Surrogate-model predictions

diamond, complex of substitutional Ga on the C sublattice and substitutional Si on the C sublattice; ML-estimated HSE06 (remark: shallow levels aren't counted); +1/0 level, VBM-referenced: 2.24 eV
4H-SiC, first-neighbour pair formed by substitutional O on the C site and Bi occupying one C site; estimated HSE06 (remark: shallow levels aren't counted); transition level above valence band (0/-1): 2.69 eV
α-Al2O3, complex of substitutional Fe on the Al site and the Be_Al substitutional defect at nearest-neighbour separation; ML-estimated HSE06 (remark: shallow levels aren't counted); E(+2/+1) − E_VBM: 0.39 eV
β-Ga2O3, 1NN complex of a vacancy left by a missing O atom with Mo substituting for Ga; estimated HSE06 (remark: shallow levels aren't counted); transition level above valence band (+5/+4): 0.73 eV